Estimates, from a fitted model

For each compound: ML-estimated band gap [electronvolts]; ML-estimated melting point T_m [K]; ML-estimated static dielectric constant ε_s
Al0.5In0.5N, 2.9 2085 10.2
Ba2YCu2.4Cr0.6O7, 1.3 1699 18.5
KMg0.19W1.81O6, 3.4 1284 24.3
Sr3Ge0.91Yb2.09Se8, 1.6 1475 13.9
Ta0.95Nb0.05S4, 1.2 982 8.3
SrFeIO2, 2.1 1498 11.3
Ga0.92Sb0.08V4S8, 0.25 1589 14.8
Sr3MgTa2O9, 4.5 2337 27.4
KZn4Sb3, 0.39 859 19.5
Ba1.5876Eu0.1764H2.529I, 2.4 1102 10.4
Pb0.94Eu0.06S, 0.67 1338 174
Cd0.2In2.4Ag0.4Te3.96Se0.04, 0.70 1018 13.1
Te0.56Se0.44, 0.9 615 26.5
Yb2(WO4)3, 4.1 1707 12.1
Zn0.15Be2.85As2, 1.4 1680 13.4
Sr3Gd2(AsS4)4, 2.4 1087 12.1
Sn0.9Cu0.1S2, 1.5 975 15.1
In0.53B0.47N, 2.6 1603 12.4
rhombohedral Bi0.19Sb1.81Te3 (R-3m, rhombohedral), 0.22 855 199
Cu1.23Fe1.77SnSe4, 0.8 1013 15.8
KScP2S6.93Se0.07, 2.5 1026 9.5
RbCdB3Te6, 1.8 802 9.2
CeSbO4, 3.0 1934 14.4
InHg4As3.26Br2.74, 1.6 674 18.5
Cs2SnI4.23Br1.77, 1.4 714 8.5
TbLiZn0.98Cd0.02P2, 1.3 1638 19.7
R-3 CsY0.85Ce0.15Te3O8, 3.4 1184 16.9
InBi2Se4Cl, 1.1 1013 52
Pbca Pd0.3Pt0.7Se2, 0.65 1120 20.3
In0.41Ga0.59P, 2.0 1354 11.9
Gd0.97Bi0.03OCl, 5.4 1877 14.0
Cs2RuCl5.25Br0.75, 1.5 703 6.4